{"formula": "amorphous Ti58Nb26Sc10Zr6 oxide", "xc": "ML-r²SCAN with HSE06's shift", "remark": "a learned potential made the glass; this method failed a lab check", "predicted Tauc bandgap E_g [eV]": 4.1}
{"formula": "TiTl/a-HfSiO4", "xc": "ML-r²SCAN", "remark": "a learned potential made the glass; this method failed a lab check", "EWF [eV]": 4.1}